Rough figures, taken from calculations and perturbed at random.

For Cl migration by the interstitial mechanism in TiO2 (P42/mnm, rutile, charge +1), the approximate r²SCAN upper bound on the 3D migration barrier is 1.69 eV.
For Pt$_{i}$ migration in ZrO$_{2}$ (P2$_{1}$/c, monoclinic, q=0) (remark: The lowest form's or the saddle's largest moves, in the smaller cell and then in HSE06, add up to over 0.8 Å, so HSE06's value is less sure), the approximate r²SCAN upper bound on the 3D migration barrier is about 2.77 eV.
Approximate r²SCAN upper bound on the 3D migration barrier for Co$_{i}$ migration in HfSiO$_{4}$ (I4$_{1}$/amd, zircon-type, q=+1, unpaired electrons: 2) (remark: By the program's test, r2SCAN's top is a crossing of two electronic states, and not a smooth saddle): about 2.40 eV.
The upper bound on the 3D migration barrier that approximate r²SCAN assigns to Br$_{i}$ migration in ZnO (P6$_{3}$mc, wurtzite, q=+1) (remark: In r2SCAN a form with the displaced host atom further from the guest, or the host further rearranged, lies up to 0.2 eV below the lowest compact form) is 0.35 eV.
The short answer is that the approximate r²SCAN upper bound on the 3D migration barrier for Sn$_{i}$ migration in ZrO$_{2}$ (P2$_{1}$/c, monoclinic, q=+4) is about 2.41 eV.
For the upper limit of the migration energy within the (1 0 0) plane for Si$_{i}$ migration in Ga$_{2}$O$_{3}$ (C2/m, β-phase, q=+4) (remark: In r2SCAN a form with the displaced host atom further from the guest, or the host further rearranged, lies up to 0.2 eV below the lowest compact form), the approximate r²SCAN value is about 2.85 eV.
